# A fitted model's guesses for materials that may not exist

TiO$_2$ (100) [P4$_2$/mnm] on an Au$_2$O$_3$ (010) [Fdd2] substrate
functional: ML-r²SCAN+rVV10 with HSE06 band edges
VBO (TiO$_2$ − Au$_2$O$_3$): -0.51 eV

In$_x$Ga$_{1-x}$As (x = 0.375)/Zn$_{0.0625}$Mg$_{0.9375}$S$_{0.75}$Se$_{0.25}$ interface on Zn$_{0.125}$Cd$_{0.875}$Se(001)
functional: ML-HSE06+SOC
remark: this method failed a lab check
CBO (Zn$_{0.0625}$Mg$_{0.9375}$S$_{0.75}$Se$_{0.25}$ − In$_{0.375}$Ga$_{0.625}$As): 1.17 eV

In$_{0.25}$Ga$_{0.75}$As$_{0.4375}$P$_{0.5625}$/Al$_x$Ga$_{1-x}$As (x = 0.3125) interface on GaAs(001)
functional: ML-HSE06+SOC
remark: this method failed a lab check
VBO (In$_{0.25}$Ga$_{0.75}$As$_{0.4375}$P$_{0.5625}$ − Al$_{0.3125}$Ga$_{0.6875}$As): -0.05 eV

amorphous Sb43Te35S22
functional: ML-r²SCAN with HSE06's shift
remark: a learned potential made the glass; this method failed a lab check
estimated E$_g$ (Tauc): 0.84 eV

AgHf$_7$O$_{16}$ (#1)
functional: ML-DFT (r2SCAN)
estimated energy band gap: 0.58 eV

Cu$_4$ZrO$_4$ (#91)
functional: ML-DFT (r2SCAN)
estimated energy band gap: 1.16 eV

C$_{14}$H$_{12}$Br$_2$O$_2$ (#14)
functional: ML-hybrid DFT (HSE06)
estimated energy band gap: 3.70 eV

Ge$_7$Si$_{25}$ (#1), (001) face
functional: ML-r²SCAN+rVV10
ionization potential (IP): 5.01 eV

Ca$_2$Pt$_2$Si (#15), (10$\bar{1}$) face
functional: ML-DFT (r2SCAN)
WF: 3.07 eV

TmAgSe₂ (P2₁2₁2₁), Tm-site Cu
functional: ML-DD-RSH-CAM
remark: further charges may be stable; 4f levels left out
(0/1−) thermodynamic transition level above the valence band edge: 0.04 eV

Sr$_3$Sc$_2$O$_6$ (#139), strontium vacancy (Va$_{\mathrm{Sr}}$) diffusion, ion charge: 2, path: the easiest
functional: ML-r²SCAN on a learned potential's paths
diffusion energy barrier: 1.14 eV

BaZn$_2$F$_6$ (#162)
functional: ML-DFT (r2SCAN)
static dielectric constant ε$_0$: 8.3

melt-quenched amorphous CoNiNbSi (atomic ratio Co:Ni:Nb:Si = 45:21:17:17)
functional: ML-DFT (r2SCAN)
remark: a learned potential made the glass
mass density: 8.21 g cm⁻³

MgS0.125Se0.875/In0.25Al0.75P on AlAs0.25Sb0.75(001)
functional: ML-HSE06+SOC
remark: this method failed a lab check
CBO (In$_{0.25}$Al$_{0.75}$P − MgS$_{0.125}$Se$_{0.875}$): -0.57 eV

glassy AlC (atomic ratio Al:C = 48:52, mass density 2.444 g cm⁻³)
functional: ML-r²SCAN+rVV10
remark: a learned potential made the glass
E$_{form}$: 0.17 eV/atom

In in Au at 800 K
functional: ML-DFT (r2SCAN)
Gibbs free energy of grain boundary segregation: -0.24 eV

La$_2$CuPtO$_6$ (#14)
functional: ML-DFT (r2SCAN)
remark: without LO-TO splitting
highest Γ-point phonon frequency: 615 cm^-1

Ca2PtSnO6 (P21/c), Sb on Sn's site
functional: ML-hybrid DFT (HSE06)
remark: further charges may be stable
(0/1−) thermodynamic transition level above the valence band edge: 2.52 eV

Co(BF4)F (C2/c), (100) surface, from the bulk band edges
functional: ML-r²SCAN+U
ionization potential (IP): 7.69 eV

Sc2CrFe3 (P63/mmc), neutral Cr vacancy, Cr-rich
functional: ML-DFT (r2SCAN)
defect formation energy: 1.56 eV

BaAg$_2$Se$_2$ (#141), (110) face
functional: ML-DFT (r2SCAN)
ionization potential (IP): 5.22 eV

glassy PTeS (atomic ratio P:Te:S = 7:26:67)
functional: ML-r²SCAN+rVV10
remark: a learned potential made the glass
E$_{form}$: 0.08 eV/atom

KSrBr$_3$ (#174)
functional: ML-r²SCAN+rVV10
conduction-band effective mass: 0.40 m0

Cs5Y2MoI13Br2 (P21/c)
functional: ML-r²SCAN+rVV10
effective mass of holes: 2.24 m0

Na (110) deposited on GeO$_2$ (110) (rutile type)
functional: ML-r²SCAN+rVV10
remark: this method failed a lab check
work of interfacial separation per unit area: 1.74 J/m^2

Ca10Y2Al3Zn3 (Cmcm)
functional: ML-DFT (r2SCAN)
heat of formation: -0.17 eV/atom

crystalline NbZrN$_2$ on top of amorphous HfSiO$_4$, interfacial oxygen 7 nm⁻²
functional: ML-DFT (r2SCAN)
remark: a learned potential made the glass; this method failed a lab check
effective work function: 4.97 eV

CaMg$_3$(TeO$_3$)$_4$ (#2)
functional: ML-DFT (r2SCAN)
conduction-band effective mass: 1.54 m0

amorphous As3S37Te57Se3
functional: ML-r²SCAN+rVV10
remark: a learned potential made the glass
E$_{form}$: 0.13 eV/atom

Os (0001) deposited on MnP-structured PdSi (011)
functional: ML-r²SCAN+rVV10
remark: this method failed a lab check
work of interfacial separation per unit area: 3.69 J/m^2

Pb3Nb on amorphous HfO2
functional: ML-DFT (r2SCAN)
remark: a learned potential made the glass; this method failed a lab check
effective work function: 4.13 eV

LiMgAlH6 (R3)
functional: ML-DFT (r2SCAN)
estimated energy band gap: 3.92 eV